Neither calculated nor measured, every value below is a machine-learned model's estimate of what the named method would find. Some random noise has been added.

ML-predicted r2SCAN+rVV10 work of separation (relaxed separated slabs minus the joined interface, per unit area, with the impurity on its preferred side) for Os(0001) in contact with Ni₂Si(210) across an interface containing sulfur impurities at 8.9e14 cm⁻² (remark: this method has passed no lab check, and failed one on pairs that react): 1.0 J/m^2.
For a layer of Al(001) on a substrate of MgO(001) with 0.40 ML of nitrogen sandwiched between them (remark: this method failed a lab check: a work of adhesion's change between two substrates), the relaxed interfacial work of separation at the ML-predicted r2SCAN+rVV10 level of theory is about 0.83 J/m^2.
Here the binding energy (positive if they attract) (between neutral defects) for a complex of a substitutional tungsten impurity at the gallium site and a substitutional chromium impurity at the gallium site in GaSb-I is given by ML-predicted HSE06 hybrid DFT as 0.7 eV.
Entry for the (Pt_{In}–V_{In}) defect complex in CuAu-I ordered In₀.₅Ga₀.₅As (P4̄m2, no. 115, ordered alloy structure): ML-predicted HSE06 hybrid DFT binding energy of the complex (positive = bound) for neutral pair from neutral constituents = -0.4 eV.
Based on ML-predicted r2SCAN meta-GGA, the solute segregation energy (energy with the dopant at its preferred interface site less that with it in the semiconductor) for an extra carbon atom between lattice sites at the interface between Na and Si(001) (remark: an idealized interface) is estimated at -1.83 eV.
Modelling nitrogen at a site normally held by Si at the Si(111) face beneath a layer of Cd (remark: an idealized interface) with ML-predicted r2SCAN meta-GGA, one finds that the best-site segregation energy (interface minus semiconductor interior) is -1.54 eV.
What does ML-predicted HSE06 hybrid DFT give for the binding energy (positive if they attract) (between neutral defects) of the Pt-Sc pair (Pt_i–Sc_i) in ZnTe? 1.40 eV.
Turning to Ni on Si's site next to Ta on Si's site in zinc-blende SiGe (F-43m, an ordered alloy), the ML-predicted HSE06 hybrid DFT binding energy Eb (positive if bound) for neutral pair from neutral constituents amounts to 2.1 eV.
For reference, the ML-predicted HSE06 hybrid DFT binding energy (positive if they attract) (between neutral defects) for F on O's site next to Te on O's site in anatase TiO2 (I41/amd) is about 0.4 eV.
Estimated relaxed work of separation (impurity left on the energetically preferred surface) for In(101)/baddeleyite-structured HfO₂(1̄11) with sulfur at an areal density of 6.9 nm^-2 between film and substrate (remark: not checked against measurements) (ML-predicted r2SCAN meta-GGA): 0.40 J/m^2.
For reference, the ML-predicted r2SCAN meta-GGA dopant segregation energy for a single ruthenium interstitial at the interface of RhSi (FeSi type) on Si(001) (remark: an idealized interface) is -3.0 eV.
The ML-predicted r2SCAN meta-GGA data give the interfacial segregation energy (energy at the preferred interface site, taking the semiconductor interior as zero) for beryllium substituting for Ge at the buried interface of Ta (bcc)-covered Ge(111) (remark: an idealized interface) as about -0.1 eV.
The short answer is that the ML-predicted r2SCAN+rVV10 relaxed interfacial work of separation for TiAl(101) in contact with AlF₃(011̄2) across an interface containing manganese impurities at 1.2e15 cm⁻² (remark: this method failed a lab check: a work of adhesion's change between two substrates) is 0.6 J/m^2.
For a nearest-neighbor Ga<sub>Ge</sub>–Zr<sub>Ge</sub> pair in α-germanium, the binding energy of the complex (neutral defects, > 0 is attractive) expected from ML-predicted HSE06 hybrid DFT is about -0.2 eV.
Result for Sn(100)/VC(001) with 2.6e14 atoms/cm² of fluorine between film and substrate (remark: this method has passed no lab check, and failed one on pairs that react), ML-predicted r2SCAN+rVV10 level, interfacial work of separation: 0.8 J/m^2.
Property: E_bind (neutral pair from neutral constituents, energy released on pairing); system: Sb incorporated on the Al sublattice next to the Au interstitial (Sb_Al–Au_i) in B3 aluminum arsenide; ML-predicted HSE06 hybrid DFT value: 1.55 eV.
The entry for the a-Al₀.₉Mg₀.₁O₁.₄₅/SiGe(001) interface with the Cl_i defect (remark: an idealized interface; a learned potential made the glass) records the ML-predicted r2SCAN meta-GGA dopant segregation energy as -2.88 eV.
The segregation energy per atom (most stable interface position minus a position inside the semiconductor) obtained with ML-predicted r2SCAN meta-GGA for the As_Ge substitutional defect at the interface of Ge(111) with an overlayer of TaNi₂ (remark: an idealized interface) is -1.3 eV.
